Task: estimate the ML-HSE06 with spin–orbit coupling result for the junction between In0.5625Ga0.4375As0.875P0.125 and Al0.9375Ga0.0625As0.3125Sb0.6875 on InP(001) (remark: this method failed a lab check).
Answer: hole barrier from the first layer into the second -0.25 eV

Task: estimate the ML model of the study of a defect (r2SCAN, against HSE06's band edges) result for interstitial H in ZnCoS2 (space group Pmc21) (remark: further charges may be stable).
Answer: defect's formation energy in mid-gap, under the growth that favours it 1.90 eV

Task: estimate the ML-r2SCAN result for melt-quenched amorphous Si0.56Ta0.28Y0.13Ti0.03O2.075 (remark: a learned potential made the glass).
Answer: predicted gap with tail states 3.82 eV

Task: estimate the ML-r2SCAN result for an In2LaP3O12(10-11) slab (space group No. 176) (from the bulk band edges).
Answer: ionization energy 7.66 eV

Q: What does an ML model of the study of a defect (r2SCAN+rVV10, against HSE06's band edges) give for Ga-site Fe (Fe_Ga) in InGa2As3 (space group No. 9) (remark: further charges may be stable)?
A: The defect's formation energy in mid-gap, under the growth that favours it is 0.94 eV.

Task: estimate the ML-r2SCAN result for the (100) surface of Au4In2Si (space group P21/m).
Answer: surface energy 0.61 J/m2

Task: estimate the ML-r2SCAN with HSE06 band edges result for the H interstitial (H_i) in zinc carbonate (ZnCO3) (space group No. 167) (in the growth limit that most favours this defect) (remark: further charges may be stable).
Answer: formation energy with Fermi level in mid gap 1.84 eV

Q: What does ML-r2SCAN+rVV10 give for Gd2Rh2Hg (space group No. 127)?
A: The predicted band gap is 0.00 eV.

Q: What does ML-r2SCAN+rVV10 give for bilayer WCu2Se4 (remark: this method failed a lab check)?
A: The work of separation is 0.311 J/m².

Task: estimate the ML-r2SCAN+U result for Bi4Mn3ScO12 (space group No. 5).
Answer: formation energy -1.92 eV/atom

Task: estimate the ML-r2SCAN+rVV10 with HSE06 band edges result for the Pt (001)–TiO2 (101) (anatase type) interface.
Answer: electron barrier 0.53 eV

Task: estimate the ML-r2SCAN result for crystalline Zr3RuN4 on amorphous ZrO2 with 2 O/nm² between them (remark: a learned potential made the glass).
Answer: unrelaxed work of separation 4.49 J/m²